Surrogate-model predictions

surrogate r²SCAN+rVV10 predicts that a TaB (010) (Cmcm)/Mo (110) (Im-3m) stack has a work of interfacial separation of 5.98 J m-2. surrogate r²SCAN+rVV10 gives an AlB₂ (10-11) (P6/mmm)/AuSn (10-10) (P6₃/mmc) stack a work of interfacial separation of 1.34 J m-2. surrogate r²SCAN+rVV10 gives a NiSb (10-10) (P6₃/mmc)/NiB (111) (Cmcm) stack a work of interfacial separation of 1.32 J m-2. surrogate r²SCAN+rVV10 gives a Ti₂InN (0001) (P6₃/mmc)/CaGeN₂ (110) (I-42d) stack (remark: this method failed a lab check: work of separation) a work of interfacial separation of 3.11 J m-2.